{"formula": "tetragonal KNi2Te2", "sg": "I4/mmm, no. 139", "xc": "ML-DFT (PBEsol)", "shear elastic modulus [GPa]": 19.4}